Machine-learning estimates, not calculations

When the 1NN complex of Zn substituting for Cu with the K-on-Cu substitution in Cu2O (space group Pn-3m) is calculated with ML-HSE06, the binding energy (positive if they attract) (K_Cu(0) + Zn_Cu(+1) → K_Cu–Zn_Cu(+1)) is 0.27 eV.
We ran estimated HSE06 on W in interstitial configuration in the +1 charge state in InP (space group F-43m) (zinc-blende) and found that its migration enthalpy is 1.26 eV.
When the Si_Sb-Zr_Ga complex in zinc-blende GaSb is calculated with estimated HSE06, the binding energy for E_F pinned at mid-gap is 0.36 eV.
We ran estimated HSE06 on substitutional N on the O sublattice paired with N replacing an O atom in hexagonal La2O3 and found that its association energy for N_O(+2) + N_O(+4) → N_O–N_O(+6) is 1.6 eV.
We ran estimated HSE06 on a complex of the Ni interstitial and the Ga-on-Si substitution at nearest-neighbour separation in 3C-SiC (remark: shallow levels aren't counted) and found that its position of the +1/0 level above the VBM is 0.56 eV.
When Li substituting for Ga paired with a Cl atom at an interstitial site in β-Ga2O3 is calculated with ML-estimated HSE06, the binding energy in the neutral charge state is 3.25 eV.
We ran ML-estimated HSE06 on an extra, interstitial Co atom beside substitutional Ni on the Y sublattice in C-type Y2O3 (remark: shallow levels aren't counted) and found that its transition level below conduction band (+1/0) is 2.91 eV.
We ran ML-predicted HSE06 on Na on B's site next to a vacancy of N in h-BN (remark: shallow levels aren't counted) and found that its transition level above valence band (0/-1) is 1.83 eV.
We ran ML-predicted HSE06 on Si on Zr's site next to interstitial Cu in monoclinic ZrO2 (space group P21/c) (remark: shallow levels aren't counted) and found that its +2/+1 charge-state transition energy above the VBM is 2.5 eV.
When the 1NN complex of an extra Cr atom between lattice sites with one Mn atom in an interstitial position in Si-I is calculated with ML-estimated HSE06, the pair binding energy at total charge +1 is 0.94 eV.
When Y on Al's site next to interstitial Li in wurtzite AlN (space group P63mc) is calculated with ML-estimated HSE06 (remark: shallow levels aren't counted), the distance of the +1/-1 level below the conduction band is 0.36 eV.
When Si substituting for N beside Sc on the Si site in β-Si3N4 is calculated with ML-predicted HSE06 (remark: shallow levels aren't counted), the position of the +1/0 level above the VBM is 2.13 eV.
We ran ML-estimated HSE06 on the 1NN complex of substitutional Si on the Al site with a single Mn interstitial in α-Al2O3 (remark: shallow levels aren't counted) and found that its +2/+1 charge-state transition energy above the VBM is 4.89 eV.
When a vanadium interstitial defect adjacent to substitutional As on the Ge site in rutile germanium dioxide is calculated with ML-predicted HSE06 hybrid DFT, the E_bind for As_Ge (q = +1) + vanadium_i (q = 0) ⇌ (As_Ge–vanadium_i) (q = +1) (positive = bound) is 1.1 eV.
When interstitial Li next to Ni on the W sublattice in 2H-WS2 is calculated with ML-HSE06 (remark: shallow levels aren't counted), the depth of the +1/0 level below the CBM is 1.5 eV.
When F at an interstitial site paired with Ca occupying one Ga site at nearest-neighbour distance in InGaZnO4 (space group P2/m) (an ordered alloy) is calculated with ML-predicted HSE06, the defect-pair binding energy for Ca_Ga(-1) + F_i(0) → Ca_Ga–F_i(-1) is 0.72 eV.
We ran ML-estimated HSE06 on a single Sn atom replacing C as a nearest neighbour of the Bi_C substitutional defect in diamond (C) and found that its neutral complex dissociation energy is -1.32 eV.
We ran ML-estimated HSE06 on interstitial Cu next to interstitial Mn in m-HfO2 (remark: shallow levels aren't counted) and found that its ε(+5/+4) − E_V is 1.49 eV.
We ran ML-predicted HSE06 on Al on Ga's site next to K on Ga's site in wurtzite GaN and found that its equilibrium binding energy at mid-gap is 0.13 eV.
We ran surrogate r2SCAN on migration of interstitial P in ZnTe (space group F-43m) (zinc-blende, charge +1) and found that its rate-limiting migration barrier is 0.56 eV.
When a complex of substitutional As on the Zr sublattice and a Hf_Zr substitution in HfZrO4 (space group Pc) (an ordered alloy) is calculated with surrogate HSE06, the defect-pair binding energy for As_Zr(-3) + Hf_Zr(0) → As_Zr–Hf_Zr(-3) is 0.24 eV.
We ran ML-estimated HSE06 on As on Mo's site next to Mg on Mo's site in bulk 2H-MoS2 (remark: shallow levels aren't counted) and found that its -1/-2 charge-state transition energy above the VBM is 0.65 eV.
When Si(i) carrying total charge +4 in CaF2 (space group Fm-3m) (fluorite-type) is calculated with estimated r2SCAN, the migration enthalpy is 2.33 eV.
When Zn on the Si sublattice next to one Sn atom in place of a host Ge atom in zinc-blende SiGe (an ordered alloy) is calculated with estimated HSE06, the binding energy with the Fermi level at the conduction band's bottom is -0.03 eV.